## NbCuAl [Amm2]
ML-DFT (PBEsol) results
bulk modulus: 171 GPa

## La4Pd2AgAu [No. 123]
ML-r2SCAN meta-GGA results
bulk modulus: 68 GPa

## alpha-Pt2Si
ML-r²SCAN+rVV10 results
bulk modulus: 231 GPa

## Ba4Pd3In [No. 25]
ML-r2SCAN meta-GGA results
bulk modulus: 28 GPa

## Hf2RuAu3 [No. 99]
ML-r2SCAN meta-GGA results
bulk modulus: 178 GPa

## Zn15Cu3Pd4Ru2 [I4/mmm]
ML-r2SCAN meta-GGA results
bulk modulus: 137 GPa

## Ti3Mn2CuSn2Se8 [No. 14]
ML-r2SCAN meta-GGA results
bulk modulus: 56 GPa

## Nb3Te4 [No. 176]
ML-r²SCAN+rVV10 results
bulk modulus: 66 GPa

## Ce2VCu [No. 185]
ML-r2SCAN meta-GGA results
bulk modulus: 57 GPa

## Fe3Re4GeRuC3 [No. 216]
ML-r2SCAN meta-GGA results
bulk modulus: 284 GPa

## NaCaCrF6 [No. 14]
ML-r²SCAN+U results
bulk modulus: 56 GPa

## Rb4CdSb2Cl12 [No. 166]
ML-r²SCAN+rVV10 results
bulk modulus: 20 GPa